Machine-learning estimates, not calculations

I4/mcm Mo5Ge3(110) on I222 Ag2BaSnSe4(001) by ML-predicted r²SCAN+rVV10 (remark: this method failed a lab check: work of separation) → work of separation 1.83 J/m²
Amm2 BaTiO3(010) on Cc Ga2Se3(010) by ML-predicted r²SCAN+rVV10 → work of separation 1.08 J/m²
tetragonal PdHg(101) deposited on β-FeSi2(201) by ML-predicted r²SCAN+rVV10 (remark: this method failed a lab check: work of separation) → work of separation 2.52 J/m²
tetragonal Nb4O5(201) deposited on bcc W(110) by ML-predicted r²SCAN+rVV10 → work of separation 3.16 J/m²
orthorhombic TiGe2(001) deposited on hexagonal Ti2GaC(0001) by ML-predicted r²SCAN+rVV10 → work of separation 4.13 J/m²
P42/mnm SnO2(110) on F-43m NdPdBi(110) by ML-predicted r²SCAN+rVV10 → work of separation 1.92 J/m²
tetragonal CuInSe2(101) deposited on tetragonal ThOS(001) by ML-predicted r²SCAN+rVV10 → work of separation 0.32 J/m²
rhombohedral CsGeI3(11-20) deposited on orthorhombic OsP2(101) by ML-predicted r²SCAN+rVV10 → work of separation 0.49 J/m²
trigonal Sb2Te(0001) deposited on tetragonal CoGa3(111) by ML-predicted r²SCAN+rVV10 → work of separation 0.97 J/m²
hexagonal TaSi2(10-11) deposited on orthorhombic W2C(010) by ML-predicted r²SCAN+rVV10 → work of separation 4.5 J/m²
Fm-3m Ir2P(111) on P42/mnm MoO2(001) by ML-predicted r²SCAN+rVV10 → work of separation 2.02 J/m²
tetragonal HfO2(100) deposited on orthorhombic GeF2(101) by ML-predicted r²SCAN+rVV10 → work of separation 1.47 J/m²
I4/mmm WSi2(101) on R3c LiNbO3(11-20) by ML-predicted r²SCAN+rVV10 (remark: this method failed a lab check: work of separation) → work of separation 1.24 J/m²
fcc Co(110) deposited on HfO2(010) [Pbca] by ML-predicted r²SCAN+rVV10 (remark: this method failed a lab check: work of separation) → work of separation 1.79 J/m²
cubic ZnGa2O4(110) deposited on tetragonal Cu2ZnSiTe4(110) by ML-predicted r²SCAN+rVV10 → work of separation 0.95 J/m²
cubic BaTe(100) deposited on orthorhombic Ba2ZnSb2(010) by ML-predicted r²SCAN+rVV10 → work of separation 0.75 J/m²